Fe$_{2}$TiGe (Fm$\bar{3}$m, cubic), paired Ge-on-Ti and Ti-on-Ge antisites, charge: 0 / ML-r²SCAN / energy to exchange two nearby atoms: 2.36 eV
Ni$_{3}$Sb$_{2}$Ir$_{13}$Pd (Cmc2$_{1}$, orthorhombic) / ML-r²SCAN / bulk modulus: 274 GPa
Mg$_{0.3125}$Cd$_{0.0625}$Zn$_{0.625}$O/Al$_{0.9375}$Ga$_{0.0625}$N, pseudomorphic on GaN(0001) / ML-HSE06 + SOC (remark: this method failed a lab check) / electron barrier from the first layer into the second: 1.37 eV
LiCo$_{2}$Ge($\bar{1}$11) surface (P$\bar{1}$, triclinic) / an ML model of the study of adsorption in HSE06 (starting from r²SCAN's structures) / adsorption energy of N by HSE06: -0.59 eV
Mg$_{4}$MoSnTe$_{2}$ (Cmc2$_{1}$, orthorhombic) / ML-r²SCAN / shear modulus: 19.7 GPa
hafnium disulfide monolayer/rhenium (0001) / ML-r²SCAN+rVV10 / unrelaxed work of separation: 1.43 J/m²
wadeite-type Rb$_{2}$ZrSi$_{3}$O$_{9}$ / ML-HSE06 / predicted band gap: 6.61 eV
amorphous Si68Co20Ca12 oxynitride with 12% N / ML-r²SCAN with HSE06's shift (remark: a learned potential made the glass; this method failed a lab check) / predicted Tauc gap: 4.84 eV